Learned estimates of DFT results (not first-principles results):

CsCaZrF7 [Cmcm]
functional: ML-r2SCAN
average electron effective mass: 10 m_e

AmS6Y3 [No. 11], carriers: electrons
functional: ML-HSE06 with spin-orbit coupling where it matters, over all directions
average electron effective mass: 3 m_e

PtSnF6 [C2/m]
functional: ML-r2SCAN
average electron effective mass: 1.8 m_e

Cl6RbU [No. 166]
functional: ML-r²SCAN+U
average electron effective mass: 7 m_e

KBa(NH2)3 [P-4n2]
functional: ML-r2SCAN
average electron effective mass: 0.5 m_e

AgInSe4Zn2 [No. 7]
functional: ML-r²SCAN+rVV10
average electron effective mass: 0.11 m_e

AsCa4H4Mg4Sb3 [No. 147]
functional: ML-r2SCAN
average electron effective mass: 0.7 m_e

V3Fe6H16C22O24 [No. 146]
functional: ML-r²SCAN+U
average electron effective mass: 23 m_e